HfNb2C3 [P-3m1, No. 164] was studied in ML-r2SCAN meta-GGA, where its bulk elastic modulus equals 291 GPa.
Within ML-r2SCAN meta-GGA, KNaAcNbO5 [P4/nmm, No. 129] is found to have a high-frequency dielectric constant ε∞ of 3.35.
Mg2BiVO6 [Cmc21, No. 36] was studied in ML-r2SCAN meta-GGA, where its conduction-band effective mass equals 3.6 m₀.
Within ML-r2SCAN meta-GGA, the (11-3) surface of GdAs3O6 [C2/c] is found to have an E_vac − E_VBM of 6.17 eV.
Within ML-r2SCAN meta-GGA, URh2Cu [Pmmn, No. 59] is found to have a bulk elastic modulus of 177 GPa.
the tetragonal NbAs (101)/rhombohedral Ba3W2O9 (11-20) interface was studied in ML-r2SCAN+rVV10 with HSE06 band edges (remark: this method failed a lab check), where its Ec − EF at the interface equals 1.27 eV.
Within ML-r2SCAN meta-GGA, the (0001) facet of Gd6WO12 [R-3, No. 148] is found to have a surface formation energy of 0.82 J m-2.
Within ML-r2SCAN meta-GGA, Ti3Mo2C3N2 [R-3m, No. 166] is found to have a Drude plasma energy ħΩ_p of 4.28 eV.